Estimated by a model fitted to DFT

With estimated r2SCAN+rVV10, we obtain for Fd-3m HfW2(100) on Pnma Cd2GeAs4(001) (remark: this method failed a lab check: work of separation) a work of separation W<sub>sep</sub> of 3.1 J/m^2.
Calculations on the hexagonal Ru(10-11)/monoclinic Pd<sub>5</sub>B<sub>2</sub>(201) interface with estimated r2SCAN+rVV10 yield a work of separation W<sub>sep</sub> of 4.1 J/m^2.
With estimated r2SCAN+rVV10, we obtain for the rhombohedral Ga<sub>2</sub>O<sub>3</sub>(10-11)/orthorhombic BaI<sub>2</sub>(001) interface a work of separation W<sub>sep</sub> of 0.7 J/m^2.
Calculations on the tetragonal Zr<sub>3</sub>Si(100)/rhombohedral LaCuO<sub>3</sub>(01-12) interface with estimated r2SCAN+rVV10 yield a work of separation W<sub>sep</sub> of 8 J/m^2.